These calculated values have been blurred a little, so none is exact

Q: What does approximate HSE06 give for a nearest-neighbor pair of a Si_C substitution and a N_C substitution in 4H-SiC?
A: The binding energy for N_C(+1) + Si_C(0) + 2 e⁻ → N_C–Si_C(-1) is 0.02 eV.